Surrogate-model predictions

We ran surrogate r²SCAN+rVV10 on Pbca HfO2(001) on P4/mmm K2PdCl4(001) and found that its interface separation energy is 0.29 J/m^2.
When a film of bcc Li (110) on M'-GdTaO<sub>4</sub> (001) is calculated with surrogate r²SCAN+rVV10 (remark: this method failed a lab check: work of separation), the interface separation energy is 1.47 J/m^2.